Estimated by a model fitted to DFT

With ML-estimated DFT-HSE06, we obtain for the K(Sc)-Ge(Sc) associate in cubic Sc₂O₃ (remark: shallow levels aren't counted) a trap level E_t − E_v (+2/+1) of 0.38 eV. With surrogate DFT-HSE06, we obtain for Sc on Be's site next to interstitial Cu in wurtzite BeO in P63mc (remark: shallow levels aren't counted) a trap level E_t − E_v (−2/−3) of 9.44 eV. With estimated DFT-HSE06, we obtain for the Cᵢ-Br(N) associate in beta-Si₃N₄ (remark: shallow levels aren't counted) a trap level E_t − E_v (+2/+1) of 1.91 eV. Calculations on K on Si's site next to Zn on Si's site in Si2N2O in Cmc21 with ML-DFT-HSE06 (remark: shallow levels aren't counted) yield a trap level E_t − E_v (+1/0) of 0.99 eV. Calculations on the C(O)-Ag(Al) associate in sapphire (Al₂O₃) with surrogate DFT-HSE06 (remark: shallow levels aren't counted) yield a trap level E_t − E_v (0/−2) of 4.17 eV. Calculations on the Fᵢ-Al(Si) associate in 4H-SiC with ML-predicted DFT-HSE06 (remark: shallow levels aren't counted) yield a trap level E_t − E_v (0/−2) of 1.59 eV. Calculations on the Y(Ga)-C(N) associate in GaN with estimated DFT-HSE06 (remark: shallow levels aren't counted) yield a trap level E_t − E_v (+3/0) of 0.31 eV. Calculations on the P(Ce)-Li(Ce) associate in fluorite CeO₂ with surrogate DFT-HSE06 (remark: shallow levels aren't counted) yield a trap level E_t − E_v (+3/+2) of 0.49 eV. Calculations on interstitial Co next to interstitial Ni in diamond cubic Si in Fd-3m with estimated DFT-HSE06 (remark: shallow levels aren't counted) yield a trap level E_t − E_v (+1/0) of 1.02 eV. Calculations on the Fe(In)-B(In) associate in InP with ML-estimated DFT-HSE06 (remark: shallow levels aren't counted) yield a trap level E_t − E_v (0/−1) of 0.74 eV. With ML-predicted DFT-HSE06, we obtain for the Feᵢ-Ag(Hf) associate in monoclinic HfO₂ (remark: shallow levels aren't counted) a trap level E_t − E_v (+1/0) of 1.68 eV. With surrogate DFT-HSE06, we obtain for the Mnᵢ-Va(Zn) associate in zinc-blende ZnS (remark: shallow levels aren't counted) a trap level E_t − E_v (0/−1) of 2.13 eV. With ML-estimated DFT-HSE06, we obtain for I on O's site next to Si on Y's site in cubic Y2O3 in Ia-3 (remark: shallow levels aren't counted) a trap level E_t − E_v (0/−1) of 4.91 eV. Calculations on Ga on Hf's site next to interstitial Cu in HfZrO4 in Pc (an ordered alloy) with ML-predicted DFT-HSE06 (remark: shallow levels aren't counted) yield a trap level E_t − E_v (0/−2) of 4.88 eV. With surrogate DFT-HSE06, we obtain for C on O's site next to Si on O's site in alpha-quartz GeO2 in P3121 (remark: shallow levels aren't counted) a trap level E_t − E_v (+3/+2) of 1.1 eV. With ML-DFT-HSE06, we obtain for a vacancy of Si next to interstitial Cu in alpha-quartz SiO2 in P3221 (remark: shallow levels aren't counted) a trap level E_t − E_v (−1/−2) of 5.02 eV.